Estimates, from a fitted model

Columns: ML-estimated bulk modulus B [GPa]; ML-estimated volume per atom [Å³]; ML-estimated total thermal conductivity [W/(m K)]; ML-estimated highest phonon frequency [THz]; ML-estimated Debye temperature [K]
Y0.992La0.008As0.99P0.01O4 | 140, 13.00, 10, 26.7, 488
Pt0.2Ag0.8 | 140, 16.48, 240, 5.31, 239
CoIn5Sm | 74, 22.3, 45, 6.20, 248
BaH9Mn | 27, 9.97, 2.2, 60.4, 346
Ce3In0.5Gd0.5O0.87 | 60, 26.2, 2.1, 8.82, 201
K0.8Na1.2SrC2O6 | 45, 13.37, 1.3, 43.7, 367
Mn0.79Cd0.21Te | 35, 30.2, 2.1, 5.83, 156
Ge8H4HfO2 | 41, 17.10, 2.3, 42.0, 264
PbBiO2Cl0.5F0.5 [I4/mmm, No. 139] | 56, 18.25, 0.8, 17.8, 194
Ce0.01La0.99N0.94 | 120, 18.39, 4.0, 8.46, 351
C6GaSeV11 | 220, 11.18, 8, 21.0, 568
Bi12Fe4La | 66, 25.7, 1.6, 5.18, 171
Rb2Mg(CO3)2 [R-3m] | 51, 13.30, 2.1, 42.0, 358
AgCrTe2 [I-42d, No. 122] | 45, 25.3, 0.70, 6.88, 143
O8TiW2 | 79, 16.56, 3.7, 31.2, 336
Sr2GeO4 (strontium orthogermanate) | 90, 15.02, 2.6, 23.8, 401